Estimated by a model fitted to DFT

2H-molybdenum disulfide (P63/mmc, no. 194), Hf–F defect pair (Hf_{Mo}–F_{i}) by ML-estimated HSE06 hybrid DFT → binding energy (positive if they attract) (Hf_Mo(-2) + F_i(-1) → Hf_Mo–F_i(-3)) -0.55 eV
beta-silicon nitride, P–S defect pair (P_{Si}–S_{N}) by ML-predicted HSE06 hybrid DFT → binding energy (positive if they attract) (P_Si(-1) + S_N(-1) → P_Si–S_N(-2)) 2.43 eV
aluminum nitride, C–K defect pair (C_{i}–K_{i}) by ML-estimated HSE06 hybrid DFT → binding energy (positive if they attract) (C_i(+1) + K_i(+1) → C_i–K_i(+2)) -0.01 eV
ferroelectric orthorhombic hafnium oxide, Zr–Cu defect pair (Zr_{Hf}–Cu_{i}) by ML-HSE06 hybrid DFT → binding energy (positive if they attract) (Fermi level at the host's own trapped hole's level) 0.06 eV